# Values estimated by a neural network for materials that may not exist

Task: estimate the ML-r2SCAN+rVV10 result for amorphous Te69Ge23Zr8 oxide (remark: a learned potential made the glass).
Answer: Young's modulus (Y) 51.0 GPa

Task: estimate the ML-DFT (r2SCAN) result for a-Ca72Pd10La5P13 (at.%) (remark: a learned potential made the glass; the modulus is about 15% above a fully relaxed glass's).
Answer: Young's modulus (Y) 25.4 GPa